Machine-learning estimates, not calculations

{"compound": "Fm-3m HfN(100) on R-3 Y6WO12(10-11)", "method": "estimated r2SCAN+rVV10", "remark": "this method failed a lab check: work of separation", "interface separation energy [J/m2]": 1.91}
{"compound": "Fm-3m Ir2P(110) on Fd-3m HfW2(110)", "method": "estimated r2SCAN+rVV10", "interface separation energy [J/m2]": 5.7}
{"compound": "silver(111)/bismuth iridate (100) interface", "method": "estimated r2SCAN+rVV10", "interface separation energy [J/m2]": 1.05}
{"compound": "cobalt aluminide (100)/sodium chloride (100) interface", "method": "estimated r2SCAN+rVV10", "remark": "this method failed a lab check: work of separation", "interface separation energy [J/m2]": 0.89}
{"compound": "tantalum(100)/calcium cyanamide (112̄0) interface", "method": "estimated r2SCAN+rVV10", "remark": "this method failed a lab check: work of separation", "interface separation energy [J/m2]": 1.51}
{"compound": "pentatantalum trisilicide (110)/rhodium(100) interface", "method": "estimated r2SCAN+rVV10", "interface separation energy [J/m2]": 5.67}
{"compound": "Pm-3m KMgH3(110) on R-3m BaSiF6(11-20)", "method": "estimated r2SCAN+rVV10", "interface separation energy [J/m2]": 0.41}
{"compound": "Pm-3m ErMg(110) on P42/mnm MgF2(110)", "method": "estimated r2SCAN+rVV10", "remark": "this method failed a lab check: work of separation", "interface separation energy [J/m2]": 1.05}